Machine-learning estimates, not calculations

monoclinic HfO2, single In atom replacing Hf with a single Hf vacancy as its nearest neighbour | surrogate HSE06 | complex binding energy, In_Hf(-1) + v_Hf(+1) → In_Hf–v_Hf(0): 0.62 eV
hexagonal La2O3, substitutional Sc on the La sublattice paired with an extra, interstitial C atom | surrogate HSE06 (remark: shallow levels aren't counted) | thermodynamic charge transition level (+2/0) from the valence band: 3.11 eV
beta-Ga2O3 in C2/m, As_Ga-Mo_Ga pair | ML-estimated HSE06 (remark: shallow levels aren't counted) | ε(+5/+4) − E_V: 0.7 eV
wurtzite AlN, As on Al's site next to a vacancy of N | ML-estimated HSE06 (remark: shallow levels aren't counted) | ε(-1/-2) referenced to the valence band edge: 4.75 eV
HfSiO4 in I41/amd, nearest-neighbor pair of P in place of one O atom and I in place of one O atom | estimated HSE06 | binding energy of the complex formed via I_O(+1) + P_O(-1) → I_O–P_O(0): 1.03 eV
BN in F-43m, Lu on B's site next to Mg on B's site | estimated HSE06 (remark: shallow levels aren't counted) | ε(+2/+1) − E_V: 0.03 eV
silicon, one Au atom in place of a host Si atom in the first coordination shell of the Au_Si substitutional defect | ML-estimated HSE06 (remark: shallow levels aren't counted) | thermodynamic 0/-1 level above the valence band: 0.67 eV
InGaZnO4 in P2/m, substitutional Ag on the Ga sublattice paired with Li on the Zn site, an ordered alloy | ML-predicted HSE06 | binding energy (attraction positive) for Ag_Ga(-1) + Li_Zn(-1) → Ag_Ga–Li_Zn(-2): -0.14 eV